Surrogate-model predictions

| compound | space group | system | theory | result |
|---|---|---|---|---|
| monoclinic HfO2 | P21/c | Ag on Hf's site next to a vacancy of O | estimated hybrid DFT (HSE06) | binding energy (positive if they attract) (between neutral defects) 7.17 eV |
| monoclinic ZrO$_2$ | P2$_1$/c, monoclinic | pair made of As replacing O and Cl replacing O | surrogate hybrid DFT (HSE06) | binding energy (positive if they attract) (As_O(+7) + Cl_O(+1) → As_O–Cl_O(+8)) -0.4 eV |